Estimates, from a fitted model

Columns: ML-estimated Debye temperature [kelvin]; ML-estimated heat conductivity [W m⁻¹ K⁻¹]; ML-estimated highest zone-center phonon frequency [cm⁻¹]; ML-estimated shear modulus μ [gigapascals]
LaSb2Cu2: 252 19.6 183 30
Ti4Ir2Cu: 349 8.0 344 76
LaGa2Cu: 310 15.8 220 42
V1.9W0.1Al20.2: 436 17.9 372 46
Sr3MnRhO6: 406 1.82 635 63
Ta0.75Ni2.25Fe0.9S6: 321 2.41 404 39
Ca2Pd3Sb (R-3m): 256 34.7 211 35
Co6Nb6C: 411 3.47 491 90
Ni2SiS4: 388 3.10 533 40
TaSbRu0.04W0.96: 263 8.3 250 73
DyAs3B2Pd6Ru: 236 6.3 549 43
Sm2Be17: 793 35.7 825 110
SrV0.38As1.62O6 (P-31m): 402 2.86 945 36
Eu0.7Nd0.3FeAs2: 261 1.97 262 42
Pb1.38Bi0.62Pr: 149 10.0 126 21
Y0.6Ce0.4Sn3: 201 20.3 161 22
Sb14Ru3: 264 2.59 222 48
SbGeSe: 193 2.25 281 16
Y0.92Zr0.08 (Im-3m): 223 4.82 163 23
BeFe2Se4: 228 3.58 477 18
LaGeIr: 207 3.97 254 28
TiCu2: 372 31.3 275 54
Eu2In12Ni3: 205 26.7 203 31
Ho3.57RhMg1.43: 197 1.35 239 24
CoLiSb: 310 13.9 349 38
La2V3O10: 371 2.91 929 35
SbPSe3 (Pnma): 175 0.96 421 13
YbMn4Si8: 587 5.3 469 100
Pb2Ag5Te6: 125 4.06 155 11
Hf6PtBi2: 231 10.1 194 60
Er4Ru7Al6: 307 18.8 385 59
Sb3B: 235 15.9 491 33